## tetragonal Ni2K3HF6 (I4/mmm, No. 139)
ML-r²SCAN shifted to the HSE06 gap results
index of refraction at 589 nm for light polarized perpendicular to the c-axis: 1.51